Estimates, from a fitted model

Columns: ML-estimated band gap [eV]; ML-estimated enthalpy of formation from the elements [eV/atom]; ML-estimated bulk modulus [GPa]; ML-estimated dielectric constant
CaTa₃.₈₅I₀.₁₅O₁₁, 4.41 -3.1 177 37.5
Nd2GeS5 (Pnma), 2.37 -1.7 66 16.1
EuCdSnS4, 2.22 -1.2 43.5 11.7
SnAg₂Ba₂B₄S₁₁, 2.36 -0.9 31.4 10.3
In₂LiNaSe₄, 2.63 -1.0 34.9 12.4
CoP2(PbO2)6, 2.86 -1.7 56 25.2
Cd₀.₇₈Ba₀.₂₂Se, 1.98 -1.0 42.6 12.1
Ga₁.₇Cu₀.₃Se₂.₆₅, 1.84 -0.71 47.9 10.4
Na₀.₆Li₁.₄CdO₂, 3.49 -1.7 79 12.1
Fe0.9Mg0.1Br3, 1.76 -0.75 14.8 7.1
Rb8SiS6, 3.05 -1.3 19.6 7.6
Rh₂Bi₃S₇I, 0.75 -0.42 44.4 33.4
Cr₃Nb₃YRb₆O₂₁, 2.44 -2.5 40.7 11.4
MoSe₁.₈₇Te₀.₁₃, 1.43 -0.74 48.4 14.4
SrGeSeF, 1.38 -2.2 54 15.6
Ga(ClO3)3, 6.68 -0.38 21.6 6.1